Estimates, from a fitted model

# ML-estimated formation enthalpy [eV per atom]
Cd$_{2}$N$_{6}$ = 0.53
NbZr$_{2}$O$_{6}$ = -3.43
KReP$_{2}$O$_{9}$ = -2.17
GdZn4 = -0.36
BrHoO = -3.29
Ca$_{2}$MgC$_{2}$O$_{7}$ = -2.63
ZrBr$_{4}$ (C2/c, #15) = -1.58
VNb2 = -0.03
Li$_{2}$GeS$_{3}$ = -1.04
Co$_{0.25}$Rh$_{0.75}$As$_{2.92}$ = -0.37
IrC4O4 = -0.68
Sn$_{3}$Sb$_{2}$ = -0.08
Tm3ScIn3Pt2Au6 = -0.81
LiMoO$_{3}$ (Pnma, #62) = -2.17
SrScNiB$_{6}$ = -0.60
Ni$_{2}$AlGe = -0.47
Re2N4O13 = -0.63
K$_{4}$PdSnCl$_{10}$ = -1.65
NaI$_{10}$NF$_{14}$ = -1.05
Yb$_{5}$Sn$_{3}$ = -0.76
AlHg$_{3}$ = -0.05
Rb$_{4}$Hg$_{3}$Pt$_{6}$Se$_{3}$S$_{8}$ = -0.66
Ni$_{2}$B$_{2}$PbO$_{6}$ = -1.88
BiO$_{0.25}$Se$_{0.75}$I = -0.49
ScMn$_{3}$BSe$_{3}$O$_{12}$ = -1.91
P$_{3}$Rh$_{7}$ = -0.69
PF$_{3}$ = -2.43
BaH2S2 = -1.14
Ti$_{2}$Zn$_{3}$Cr$_{3}$O$_{16}$ = -2.09
Cd$_{2}$SiH$_{2}$S$_{5}$ = -0.65
BaS$_{7}$Cl$_{2}$F$_{2}$ (C2/c, #15) = -0.99
Yb$_{7}$C$_{3}$ = -0.30